Machine-learning estimates, not calculations

Formula & Theory & Ideal work of separation [J m⁻²] \\
\hline
CoGa$_3$(111)/Bi(01-15) & ML-predicted r2SCAN+rVV10 & 1.18 \\